Values estimated by a neural network (not calculations):

crystal	symmetry	theory	remark	predicted E_gap [eV]
Na2SrCl5	P-1	ML-r2SCAN+U+rVV10	-	2.4
orthorhombic La12GeSi5	No. 71	ML-r²SCAN	-	0.0
rhombohedral Ca4ScTa3N8	No. 166	ML-r²SCAN	-	0.0
monoclinic MoPd4Pt	No. 10	ML-r²SCAN	-	0.0
monoclinic C5F5NCl2	No. 11	ML-r2SCAN+rVV10	-	3.8
monoclinic Cs3TlCe2Te6	No. 12	ML-r2SCAN+rVV10	-	0.4
monoclinic K4Sr2SiP4	No. 9	ML-r2SCAN+rVV10	-	1.3
orthorhombic TlVTeO6	No. 46	ML-r2SCAN+U	-	2.3
orthorhombic HoZr	No. 63	ML-r²SCAN	4f levels left out	0.0
MgCr4V2O10	P1	ML-r2SCAN+U	-	1.3
tetragonal Sr3Sc2Si3	No. 127	ML-r²SCAN	-	0.0
monoclinic Cs4VCo3F2	No. 5	ML-r2SCAN+rVV10	-	0.0